At the ML-DFT (r2SCAN) level, Ba2LaIrO6 (C2/m) shows a B0 of 132 GPa.

According to ML-DFT (r2SCAN), Ga7AlO12 (R-3) has an effective mass of holes of 3.6 m₀.

At the ML-r²SCAN+rVV10 level, BL CuSBr (remark: this method failed a lab check) shows a work of adhesion of 0.298 J/m².

At the ML-hybrid DFT (HSE06) level, Sr2Ca4Mn5TiO18 (P-3) shows an electronic dielectric constant of 6.30.

At the ML-hybrid DFT (HSE06) level, SrCa2Zn6As6 (P-6m2) shows a heat of formation of -0.77 eV/atom.

According to ML-r²SCAN+rVV10 with HSE06 band edges, Cd(0001) on TiO2-ended SrTiO3(001) (cubic perovskite structure) has an n-type SBH of 0.18 eV.

According to ML-DFT (r2SCAN), IrPt2In (P63/mmc) has a B0 of 224 GPa.

According to ML-DFT (r2SCAN), a (121)-oriented Y3Ag2 surface (P4/m) has a r2SCAN-calculated hydrogen adsorption energy ΔE_H of -1.17 eV.